Surrogate-model predictions

compound  symmetry  case  theory  remark  result
germanium  -  In_Ge-Zn_Ge  ML-HSE06  shallow levels aren't counted  (−/2−) defect level below the bottom of the conduction band 0.42 eV
wurtzite GaN  P63mc  Cd on Ga's site next to interstitial Mn  ML-HSE06  -  pair binding energy for n-type limit, EF = Ec (isolated defects minus complex) 0.35 eV
α-aluminum(III) oxide  -  Cu_Al-V_O  estimated HSE06  shallow levels aren't counted  (−/2−) defect level above the top of the valence band 4.98 eV
zinc monoxide  -  Sn_Zn-Co_i  ML-HSE06  -  pair binding energy for Sn_Zn (q = +2) + Co_i (q = +1) -> (Sn_Zn-Co_i) (q = +3) (isolated defects minus complex) -1.12 eV
bixbyite diindium trioxide  No. 206  Be_In-Ca_In  ML-HSE06  shallow levels aren't counted  (−/2−) defect level above the top of the valence band 1.78 eV
Ga2O3  C2/m  Br migration by the vacancy mechanism, β-phase, on O's site, paired with a vacancy of O, charge +1  surrogate r2SCAN  -  migration barrier 3.58 eV
rutile germanium(IV) oxide  -  diffusion of the Ba_Ge-V_Ge complex, 6- charge state  estimated r2SCAN  -  migration barrier 2.69 eV
4H-carborundum  No. 186  Be_C-Li_C  ML-estimated HSE06  -  pair binding energy for EF = Ev + Eg/2 (isolated defects minus complex) 1.58 eV
gallium monoarsenide  -  W_Ga-O_i  estimated HSE06  -  pair binding energy for neutral defects (isolated defects minus complex) 0.29 eV
α-tin(II) oxide  -  I_O-Cr_i  surrogate HSE06  shallow levels aren't counted  (2+/+) defect level below the bottom of the conduction band 0.32 eV
indium gallium zinc oxide  No. 10  Be_In-P_O, ordered alloy phase  ML-predicted HSE06  shallow levels aren't counted  (−/2−) defect level above the top of the valence band 2.79 eV
aluminium nitride  -  Fe_Al-Mn_Al  estimated HSE06  -  pair binding energy for Fe_Al (q = 0) + Mn_Al (q = -1) -> (Fe_Al-Mn_Al) (q = -1) (isolated defects minus complex) 0.29 eV
monoclinic hafnium(IV) oxide  No. 14  O_Hf-Li_i  ML-estimated HSE06  -  pair binding energy for n-type limit, EF = Ec (isolated defects minus complex) 2.25 eV
ordered Hf0.5Zr0.5O2  No. 7  Li_Zr-V_Zr, ordered alloy phase  ML-estimated HSE06  shallow levels aren't counted  (2−/3−) defect level above the top of the valence band 1.93 eV
α-quartz SiO2  P3221  Fe on Si's site next to Sc on Si's site  estimated HSE06  -  pair binding energy for n-type limit, EF = Ec (isolated defects minus complex) -1.04 eV
baddeleyite (zirconium(IV) oxide)  -  Y_Zr-Be_i  surrogate HSE06  shallow levels aren't counted  (2+/+) defect level above the top of the valence band 0.17 eV